Machine-learning estimates, not calculations

{"compound": "Fm-3m Co(111) on Fm-3m SnF3(110)", "method": "ML-predicted r2SCAN+rVV10", "remark": "this method failed a lab check: work of separation", "W_sep [J/m²]": 1.1}
{"compound": "tetragonal MnGa(001)/tetragonal ZrS(001) interface", "method": "ML-predicted r2SCAN+rVV10", "W_sep [J/m²]": 1.8}
{"compound": "tetragonal K2PdCl4(100)/tetragonal BaS3(101) interface", "method": "ML-predicted r2SCAN+rVV10", "W_sep [J/m²]": 0.5}
{"compound": "cubic Ta(100)/hexagonal TaSi2(0001) interface", "method": "ML-predicted r2SCAN+rVV10", "W_sep [J/m²]": 4.6}
{"compound": "Al(001) on SiO2(110) (rutile structure)", "method": "ML-predicted r2SCAN+rVV10", "remark": "this method failed a lab check: a work of adhesion's change between two substrates", "W_sep [J/m²]": 1}
{"compound": "Fm-3m Pt(100) on Pm-3m LaSn3(100)", "method": "ML-predicted r2SCAN+rVV10", "W_sep [J/m²]": 3.8}
{"compound": "F-43m AlAs(110) on Fm-3m HoN(100)", "method": "ML-predicted r2SCAN+rVV10", "W_sep [J/m²]": 1}
{"compound": "R-3m HgIn(10-14) on P4/nmm CuMnAs(100)", "method": "ML-predicted r2SCAN+rVV10", "W_sep [J/m²]": 1.6}
{"compound": "rhombohedral InF3(0001)/orthorhombic ScAlO3(110) interface", "method": "ML-predicted r2SCAN+rVV10", "W_sep [J/m²]": 1.6}
{"compound": "P4/mmm MnAl(201) on I-42d MgGeP2(001)", "method": "ML-predicted r2SCAN+rVV10", "remark": "this method failed a lab check: work of separation", "W_sep [J/m²]": 2.1}
{"compound": "tetragonal Ta2Si(101)/trigonal AgScSe2(10-12) interface", "method": "ML-predicted r2SCAN+rVV10", "remark": "this method failed a lab check: work of separation", "W_sep [J/m²]": 2}
{"compound": "tetragonal Pa(110)/rhombohedral KNdS2(10-14) interface", "method": "ML-predicted r2SCAN+rVV10", "remark": "this method failed a lab check: work of separation", "W_sep [J/m²]": 1.7}